Neural-network predictions for materials that may not exist.

[ML-HSE06] Sn15PbBe8Mg8P32 [#82]: estimated band gap Eg = 1.50 eV
[ML-r2SCAN] amorphous Si76Ta24 oxide (remark: a learned potential made the glass): estimated electronic band gap taking tail states into account = 4.26 eV
[ML-r²SCAN+U+rVV10] cadmium selenite [#62]: formation energy per atom = -1.22 eV per atom
[ML-r²SCAN+rVV10] SrS(100) (Fm-3m) with a TaIr3(100) (Pm-3m) overlayer (remark: this method failed a lab check): interface separation energy = 1.51 J/m^2
[ML-r2SCAN] GaAg [#198], Ga–Ag antisite pair, charge: 0: formation energy of a pair of neighbouring anti-site defects = 0.45 eV
[ML-r2SCAN] γ′-AlCu3 (100) surface: workfunction = 4.89 eV
[ML-r2SCAN] Ga7Zn3La3Ca7 [#129]: estimated band gap Eg = 0.00 eV
[ML-r²SCAN+rVV10 with HSE06 band edges] Ca3GeO(121) (Imma) grown on AgGaTe2(101) (I-42d): valence band discontinuity ΔEv (positive if higher in Ca3GeO) = 1.05 eV